1. CuNiSi<sub>2</sub> in Cmcm: ML-DFT-r2SCAN resistivity at 300 K 12 μΩ cm
2. Zr<sub>2</sub>Ni<sub>2</sub>Ge<sub>2</sub>C in C2/m: ML-DFT-r2SCAN plasma frequency 3.4 eV
3. TlPO(SO<sub>4</sub>)<sub>2</sub> in P2<sub>1</sub>2<sub>1</sub>2<sub>1</sub>: ML-DFT-HSE06 predicted band gap 5.2 eV
4. VB2 on Ge(001): ML-DFT-r2SCAN interface energy 1.9 J/m²
5. GeAl31Bi16P16 in I-43m: ML-r2SCAN+rVV10 shear modulus 31 GPa
6. strontium hafnate–Ba<sub>0.5</sub>Ca<sub>0.5</sub>SnO<sub>3</sub> heterointerface, coherently strained to (001)-oriented PbHfO<sub>3</sub>: an ML model of a dielectric-dependent hybrid + SOC (remark: this method failed a lab check) electron barrier from the first layer into the second -2.9 eV
7. K(110) on ZrO2(001) (tetragonal zirconia structure): ML-r2SCAN+rVV10 (remark: this method failed a lab check) work of separation 0.6 J/m²
8. NaSr<sub>2</sub>YF<sub>8</sub> in I-4m2: ML-DFT-HSE06 predicted band gap 9.3 eV
9. LaPb<sub>3</sub> contact to gallium arsenide (110): ML-DFT-r2SCAN interface energy 0.1 J/m²
10. crystalline Ta<sub>3</sub>Be in contact with a-Al<sub>2</sub>O<sub>3</sub>: ML-DFT-r2SCAN (remark: a learned potential made the glass; this method failed a lab check) effective work function 3.9 eV
11. ordered CePBr<sub>0.5</sub>Cl<sub>0.5</sub>O<sub>4</sub> in P2<sub>1</sub>/c: ML-HSEsol predicted band gap 2.8 eV
12. SrAu<sub>6</sub>Al (001) in P4/mmm: ML-DFT-r2SCAN work function 3.5 eV
13. CoC4H2O4·3H2O in Cc: ML-DFT-HSE06 predicted band gap 4.1 eV
14. TlF2 in I41/a, (001) surface: ML-DFT-r2SCAN ionization potential 7.4 eV
15. Al7SiBi3S13 in I-42d: ML-DFT-HSE06 electronic permittivity 5.9
16. Pd<sub>2</sub>B(110) (Pnnm)/SrBi<sub>2</sub>O<sub>4</sub>(100) (C2/m) interface: ML-r2SCAN+rVV10 with HSE06 band edges (remark: this method failed a lab check) electron barrier 1.3 eV
17. cadmium(10-10)–ML tin diselenide interface: ML-r2SCAN+rVV10 with HSE06 band edges (remark: this method failed a lab check) electron barrier 0.0 eV
18. palladium ditelluride–ML gallium telluride interface: ML-r2SCAN+rVV10 with HSE06 band edges (remark: this method failed a lab check) electron barrier 1.0 eV
19. Ca4BiAsBr2 in P2/m: ML-r2SCAN+rVV10 mean electron effective mass 0.4 electron masses
20. β-(In<sub>0.25</sub>Ga<sub>0.75</sub>)<sub>2</sub>O<sub>3</sub>–β-Ga<sub>2</sub>O<sub>3</sub> heterointerface, coherently strained to (−201)-oriented β-Ga<sub>2</sub>O<sub>3</sub>: an ML model of a dielectric-dependent hybrid + SOC (remark: this method failed a lab check) hole barrier from the first layer into the second 0.3 eV
21. Mo<sub>3</sub>SeF<sub>24</sub> in Fm-3m, F vacancy defect (v<sub>F</sub>): ML-DD-RSH-CAM (remark: further charges may be stable) transition level above valence band (+1/0) 5.6 eV
22. Zr2Ni6Al5 in Pm-3, (100) surface: ML-DFT-r2SCAN work function 4.3 eV
23. hafnium nitride (100)–ML MoSi<sub>2</sub>N<sub>4</sub> interface: ML-r2SCAN+rVV10 unrelaxed work of separation 0.8 J/m²
24. aluminum antimonide–AlAsSb (Sb fraction 0.125) heterointerface, coherently strained to (001)-oriented InAs: ML-HSE06 + SOC (remark: this method failed a lab check) hole barrier from the first layer into the second 0.3 eV